Machine-learning estimates, not calculations

[ML-estimated HSE06] monoclinic HfO₂, pair made of the hafnium vacancy and nitrogen in an interstitial position (V_Hf–Nᵢ): complex binding energy for Fermi level at the host's own trapped hole's level (positive means attraction) = 2.82 eV